PtAs2CrO6 in R3
functional: ML-r2SCAN+U and HSE06
high-frequency dielectric constant: 4.6